According to ML-r2SCAN, Zr3Sn2Ni4 (P-1) has a G of 62 GPa. At the ML-r2SCAN level, BeZn₃S₄ (R3m) shows a G of 40.5 GPa. According to ML-r2SCAN+rVV10, NaB₂SNOF₈ (P2₁/c) has a G of 8.6 GPa. According to ML-r2SCAN+rVV10, CsRb2PaS4 (C2/m) has a G of 15.5 GPa. At the ML-r2SCAN level, Sc7TaGaBiN5 (Cmmm) shows a G of 88 GPa. At the ML-r2SCAN+U level, Ni₄Co₆Ta₅As₅O₃₀ (P2/c) shows a G of 56 GPa. At the ML-r2SCAN+rVV10 level, AgBa₂O₂Br (R-3m) shows a G of 11.9 GPa. According to ML-r2SCAN, In₄ZnAs₄Se (R3m) has a G of 28.2 GPa.